Calculated results with some random noise added

| Compound | Case | Theory | Remark | Binding energy in the neutral charge state [eV] |
|---|---|---|---|---|
| α-Al2O3 | nearest-neighbour pair of the C_Al substitutional defect and a single Zr atom replacing Al | approximate HSE06 | C_Al–Zr_Al(0) has rearranged away from the named sites | 3.11 |